Surrogate-model predictions

[estimated HSE06] Si-I, substitutional Au on the Si site and Au occupying one Si site side by side: defect-pair binding energy for Au_Si(0) + Au_Si(0) → Au_Si–Au_Si(0) = 1.57 eV
[surrogate HSE06] m-HfO2, Li on Hf's site next to a vacancy of O: energy lowering upon pairing, Li_Hf(-3) + v_O(0) → Li_Hf–v_O(-3) = 0.22 eV
[ML-estimated HSE06] rutile GeO2 (space group P42/mnm), complex of a fluorine interstitial and an extra, interstitial potassium atom: binding energy of the 0 complex = 0.82 eV
[estimated HSE06] rhombohedral LaAlO3, Mg on Al's site next to Si on La's site: binding energy evaluated at the conduction band's bottom = 0.22 eV